Estimates from a network trained on simulations for possibly hypothetical materials:

| crystal | space group | case | functional | remark | result |
|---|---|---|---|---|---|
| I41/amd TiO2(112) on C2/m Gd3BiO3(100) | - | - | ML-r2SCAN+rVV10 with HSE06 band edges | 4f levels left out | valence offset (film less substrate) -4.0 eV |
| Pd2B on InAlP2(001) | - | - | ML-r2SCAN with HSE06 band edges | this method failed a lab check | electron barrier 1.2 eV |
| Sc3RuBr4 | Pnma | - | ML-r2SCAN+rVV10 | - | estimated band gap 0.0 eV |
| tetragonal CaGeP2 | I-42d | temperature: 300 | ML-r2SCAN+rVV10 | - | mean lattice thermal conductivity with one isotope of each element at 300 K by the Boltzmann equation in r2SCAN 1.6 W/(m K) |
| P63/mmc Lu(10-10) on Pnma LaYO3(001) | - | - | ML-r2SCAN+rVV10 with HSE06 band edges | this method failed a lab check | electron barrier 2.0 eV |
| monoclinic CuTi2O2(NO4)2 | Cm | - | ML-r²SCAN | without LO-TO splitting | highest zone-center phonon 1580 cm⁻¹ |
| interface of HgZnS (Hg fraction 0.25) with AlGaAs (Al fraction 0.1875), coherently strained to (110)-oriented GaSb | - | - | ML-HSE06 with spin–orbit coupling | this method failed a lab check | electron barrier from the first layer into the second 0.1 eV |
| orthorhombic Y2SiO5 | Cmc21 | (100)-oriented surface, from the bulk band edges | ML-r²SCAN | - | ionization energy 6.0 eV |
| a-As52Li29Ge19 | - | - | ML-r²SCAN | a learned potential made the glass | static dielectric constant 16 |
| orthorhombic TlAgS | Pnma | Pt interstitial (Pt_i) | an ML model of the study of a defect (r2SCAN, against HSE06's band edges) | further charges may be stable | defect's formation energy in mid-gap, under the growth that favours it 1.9 eV |
| orthorhombic Ba3(BO3)2 | Pnnm | - | ML-r²SCAN | - | hole mass 3.1 m_e |
| monoclinic Hg3Cu2Zn2P4 | C2/m | - | ML-r²SCAN | without LO-TO splitting | highest zone-center phonon 358 cm⁻¹ |
| BaO | Fm-3m | interstitial B | an ML model of the study of a defect (r2SCAN, against HSE06's band edges) | further charges may be stable | defect's formation energy in mid-gap, under the growth that favours it -1.1 eV |
| orthorhombic Rb2Pt(CN)4 | Imma | H interstitial (H_i) | ML-DD-RSH-CAM | further charges may be stable | transition level above valence band (0/-1) 4.7 eV |
| trigonal Na3InO3 | P-31c | - | ML-r²SCAN | - | shear modulus 36 GPa |
| triclinic Bi4Ta2O11 | P-1 | N substituting for O (N_O) | an ML model of the study of a defect (r2SCAN, against HSE06's band edges) | further charges may be stable | defect's formation energy in mid-gap, under the growth that favours it 2.5 eV |
| monoclinic CsKLa2ZnCdTe6 | C2/c | - | ML-r2SCAN+rVV10 | without LO-TO splitting | highest zone-center phonon 182 cm⁻¹ |
| K2CdF4 | Pnma | - | ML-r²SCAN | - | bulk modulus 38 GPa |
| orthorhombic ordered Cs0.25Rb0.75Br | Cmmm | - | ML-r2SCAN+rVV10 | - | estimated band gap 4.8 eV |
| spinel ZnCo2O4 | - | Li substituting for Zn (Li_Zn) | ML-DD-RSH-CAM | further charges may be stable | transition level above valence band (0/-1) 1.2 eV |
| orthorhombic MnRh2Se4 | Pmn21 | - | ML-HSE | - | estimated band gap 0.8 eV |
| triclinic BaSe2O7 | P-1 | (01-1)-oriented surface, from the bulk band edges | ML-HSE | - | ionization energy 9.3 eV |
| rhombohedral Ni2OsMn | R-3m | - | ML-r²SCAN | - | bulk modulus 218 GPa |
| amorphous Ge21La11Se68 | - | - | an ML model of a learned potential | - | density 4.4 g/cm³ |